A fitted model's guesses for known or invented materials

| crystal | space group | functional | F_vib(600 K) [meV/atom] |
|---|---|---|---|
| Ti2IrB2 | Pnnm | ML-r²SCAN | -41 |
| ReCr3Ti4Ge3O22 | Cc | ML-r²SCAN+U | -13 |
| BiTeI | P63mc | ML-r²SCAN+rVV10 | -276 |
| nickel(II) hexafluoroantimonate | P-1 | ML-r²SCAN+rVV10 | -75 |
| TiW3Si2 | P3212 | ML-r²SCAN | -106 |
| V3Mn3SeO13 | Cmc2_1 | ML-r²SCAN+U | -38 |
| SrCu2Sb2 | I4/mmm | ML-r²SCAN | -235 |
| Ca3Al3SbGe2O14 | P321 | ML-r²SCAN | -28 |
| SnZn2NpNaO8 | P2_1 | ML-r²SCAN+U | -70 |
| Zr4CSe5 | C2/m | ML-r²SCAN | -145 |
| FeRhO3 | Cc | ML-r²SCAN+rVV10 | -30 |
| ordered Rb1.5Na0.5PtO3 | P2_1 | ML-r²SCAN | -103 |
| WVTe2S2 | C2 | ML-r²SCAN+rVV10 | -134 |
| Y2Cu2O2TeS | P4mm | ML-r²SCAN | -140 |
| LaLi3S3 | R-3 | ML-r²SCAN+rVV10 | -102 |
| ordered Hg0.5Zn0.5Se | R3m | ML-r²SCAN+rVV10 | -224 |
| Al2GaFe | P4_2/mnm | ML-r²SCAN | -95 |
| ScCF | C2/m | ML-r²SCAN | -31 |
| Mg3N2 | C2/m | ML-r²SCAN | -22 |
| MgCaGe2S6O24 | C2 | ML-r²SCAN | 3 |
| HfMnMgSe4 | Imma | ML-r²SCAN | -184 |
| CrH2P2O7 | C2/c | ML-r²SCAN+U | 49 |
| Zr5Te4 | I4/m | ML-r²SCAN | -180 |
| Al4Sc2Sr7O16 | P1 | ML-r²SCAN | -59 |